Machine-learning estimates, not calculations

estimated r2SCAN run on 3C-SiC (F-43m), migration of the vanadium interstitial, +1 charge state finished: migration barrier = 2.83 eV
estimated r2SCAN run on HfSiO4 (I41/amd), I interstitial in the -1 charge state, zircon-type finished: energy barrier for diffusion (excluding formation) = 0.35 eV
ML-r2SCAN run on ZnS (F-43m), Sn substituting Zn and migrating via a Zn vacancy [-2], zinc-blende finished: migration enthalpy = 1.55 eV
estimated r2SCAN run on cuprite Cu2O, interstitial Sn atom, q = +4 finished: migration barrier = 1.12 eV
ML-estimated r2SCAN run on SiGe, ordered as zinc blende (the real alloy is random), Zr_i in the +2 charge state finished: diffusion barrier = 1.91 eV
ML-estimated r2SCAN run on SiO2 (P3221), interstitial Zr atoms, q = +1, α-quartz finished: migration barrier = 0.59 eV
surrogate r2SCAN run on TiO2 (I41/amd), Ta in interstitial configuration in charge state +5, anatase finished: hopping barrier for long-range diffusion = 2.32 eV
estimated r2SCAN run on GaP (F-43m), Br_P bound to a nearest-neighbour P vacancy in the +3 charge state, zinc-blende finished: migration enthalpy = 2.59 eV
ML-predicted r2SCAN run on Y3Al5O12, Cl_O with a neighbouring V_O, q = +1, garnet finished: migration barrier = 3.44 eV
ML-predicted HSE06 run on Al2O3 (C2/m), substitutional W on the Al sublattice diffusing with a Al vacancy in the 0 charge state, θ-phase finished: kinetic barrier to long-range diffusion = 3.29 eV
ML-predicted HSE06 run on HfO2 (Pca21), vacancy-mediated manganese diffusion, polar orthorhombic, on Hf's site, paired with a vacancy of Hf, charge -3 finished: kinetic barrier to long-range diffusion = 2.76 eV
surrogate HSE06 run on Ga2O3 (C2/m), Te_i^+4, β-phase finished: diffusion barrier = 1.38 eV